Crystal  Space group  Case  Theory  Remark  Result
In0.48Se0.52 glass  -  -  ML-r2SCAN with HSE06's shift  a learned potential made the glass; this method failed a lab check  estimated optical gap E_opt from Tauc extrapolation 0.90 eV
largely disordered Zn3Ca on a-ZrO2, with 4.5 interfacial O atoms per nm²  -  -  ML-r2SCAN meta-GGA  a learned potential made the glass; this method failed a lab check  effective work function (EWF) 3.70 eV
4H-SiC covered by a-Si0.6Ca0.4O1.6  -  -  ML-r2SCAN with hybrid band edges  a learned potential made the glass; this method failed a lab check  ΔEc (Si0.6Ca0.4O1.6 relative to 4H-SiC) 1.94 eV
Ba4LaScBr14  C2  -  ML-r2SCAN+rVV10  -  E_form -2.38 eV/atom
Ce3LuNp3Cl18  R-3  -  ML-r2SCAN+rVV10  -  mh 30.0 mₑ
SrNiZn2F8  P-1  -  ML-r2SCAN meta-GGA  -  electron band mass 0.59 mₑ
indium oxyfluoride  Pnma  (101) facet  ML-r2SCAN+rVV10  -  ionisation energy 7.52 eV
La4OsN4  R-3m  -  ML-r2SCAN meta-GGA  -  B0 131 GPa
PdSiSeS2  C2/m  -  ML-r2SCAN+rVV10  -  κL (avg., isotopically pure, 300 K, r2SCAN-BTE) 14.0 W/m-K
Al0.36La0.31Hf0.23Y0.1O1.615 glass  -  -  ML-r2SCAN+rVV10  a learned potential made the glass  density (d) 6.00 g/cm3
HoFrTe2  P-421m  -  ML-r2SCAN+rVV10  without LO-TO splitting  highest Γ-point phonon frequency 145 1/cm
NaAcN2H2  Cm  -  ML-r2SCAN meta-GGA  -  r2SCAN-calculated ε_inf 4.33
ScGeSeF3  P1  -  ML-r2SCAN meta-GGA  -  static k value 15.1
In0.0625Ga0.9375Sb/In0.625Al0.125Ga0.25As on InAs(001)  -  -  ML-HSE06 with spin–orbit coupling  this method failed a lab check  VBM of In0.0625Ga0.9375Sb relative to In0.625Al0.125Ga0.25As 0.58 eV
In2Te2S  C2/m  Al_{S} defect  ML-r2SCAN with HSE06 band edges  further charges may be stable  (0/-) thermodynamic transition level above the valence band edge 1.18 eV
monoclinic calcium titanium silicate (100) with a C49 zirconium disilicide (010) overlayer  -  -  ML-r2SCAN+rVV10 with HSE06 band edges  this method failed a lab check  ΦBn 0.42 eV